* Mg3Cd3Te2O12 (space group Ia-3d), Cd on Mg's site: ML-r2SCAN with HSE06 band edges (remark: further charges may be stable) transition level ε(1+/0) measured from the VBM 0.85 eV
* Cr(110) on MgTiO3(10−14) (ilmenite structure): ML-r2SCAN+rVV10 with HSE06 band edges φBn 0.83 eV
* orthorhombic Fe2Cr3O12 (space group #32): ML-r²SCAN (remark: without LO-TO splitting) maximum zone-center phonon frequency (no LO-TO splitting) 1041 1/cm
* amorphous W15.5Ta10.8O73.6: ML-r2SCAN+rVV10 (remark: a learned potential made the glass) Young's modulus E 51.0 GPa
* NdOBr(001)/ZnO(11-20) stack: ML-r2SCAN+rVV10 with HSE06 band edges (remark: 4f levels left out) valence band offset (NdOBr relative to ZnO) -1.07 eV
* K4ZnSb2 (space group R-3m), interstitial K: ML-HSE (remark: further charges may be stable) transition level ε(1+/0) measured from the VBM 1.51 eV
* orthorhombic AlScO3 (space group #73), O diffusion via vacancies, ion charge: -2, path: the easiest: ML-r2SCAN on a learned potential's paths migration energy barrier 0.93 eV
* Cr5B3(101) deposited on TlBr(110): ML-r2SCAN+rVV10 with HSE06 band edges (remark: this method failed a lab check) φBn -0.09 eV
* amorphous Sr26B21.3O42.2N10.5: ML-r2SCAN with HSE06's shift (remark: a learned potential made the glass; this method failed a lab check) estimated E_Tauc 4.46 eV
* Ba2PaBi3 (space group Fddd): ML-r2SCANh ε_inf 13.9
* TaIr3/InAlAs2(001) contact: ML-r²SCAN specific interface energy γi 1.30 J/m2
* PbPtGe2As (space group I4mm): ML-r²SCAN ΔHf -0.18 eV/atom
* tetragonal CuNbPtS4 (space group #82): ML-r²SCAN (remark: without LO-TO splitting) maximum zone-center phonon frequency (no LO-TO splitting) 444 1/cm
* Cmc21 Si2N2O(010) on P63/mmc MoTe2(0001): ML-r2SCAN+rVV10 (remark: this method failed a lab check) work of separation W_sep 0.40 J/m2
* Zr2Fe4CP3 (space group Amm2): ML-r²SCAN ΔHf -0.68 eV/atom
* rhombohedral Ti3GaRh28C22 (space group #161): ML-r²SCAN ΔHf -0.01 eV/atom
* Pd(100)/monolayer ZrS2 junction: ML-r2SCAN+rVV10 with HSE06 band edges (remark: this method failed a lab check) φBn 0.63 eV
* junction between Cd0.1875Mg0.8125S0.6875Se0.3125 and AlAsP (P fraction 0.0625), coherently strained to (110)-oriented AlAs: ML-HSE06 with spin–orbit coupling (remark: this method failed a lab check) valence band offset (Cd0.1875Mg0.8125S0.6875Se0.3125 relative to AlAs0.9375P0.0625) -1.58 eV
* NiPdO2 (space group R-3m): ML-r2SCAN+U average linear thermal expansion coefficient at 300 K 6.4 ×10⁻⁶ K⁻¹
* monoclinic K2Gd2Po2Ir2O15 (space group #5): ML-r²SCAN effective hole mass 10.4 m₀
* Al (space group P63/mmc), dilute In solute: ML-r²SCAN impurity solution energy relative to its pure element 0.86 eV
* monoclinic C13H12F3NO2 (space group #4): ML-r2SCAN+rVV10 electron effective mass m* 7.0 m₀
* tetragonal La2GeTe4 (space group #122), Te antisite on the La site (Te_{La}): ML-r2SCAN+rVV10 with HSE06 band edges (remark: further charges may be stable) transition level ε(1+/0) measured from the VBM 0.49 eV
* Mg2V12NiO19 (space group I-42d): ML-r2SCAN+U modulus of rigidity (G) 66 GPa
* Nb3V2Mo3 (space group Immm): ML-r²SCAN Drude plasma frequency calculated with r2SCAN 6.18 eV
* SSi10 (space group Cmc21), S vacancy: ML-r2SCAN with HSE06 band edges (remark: further charges may be stable) transition level ε(0/1−) measured from the VBM 0.97 eV
* In0.75Al0.1875Ga0.0625As0.9375Sb0.0625/In0.8125Ga0.1875As0.8125P0.1875 on InP(001): ML-HSE06 with spin–orbit coupling (remark: this method failed a lab check) conduction band offset (In0.8125Ga0.1875As0.8125P0.1875 relative to In0.75Al0.1875Ga0.0625As0.9375Sb0.0625) -0.13 eV
* Cd2TiTe4 (space group I-4): ML-r2SCAN+rVV10 ΔHf -0.50 eV/atom
* BaF2(111) covered by InPO4(011), coincidence cell 3: ML-r2SCAN+rVV10 (remark: this method failed a lab check) work of separation W_sep 0.81 J/m2
* Al19Ga19Ge33 (space group Fmm2), (120) surface: ML-r2SCAN+rVV10 work function φ 4.61 eV
* hexagonal Ti2N2Te (0001) (space group #194): ML-r²SCAN work function φ 5.13 eV
* Zr3Cu4Si2/CdZnTe2(001) contact: ML-r²SCAN specific interface energy γi 0.46 J/m2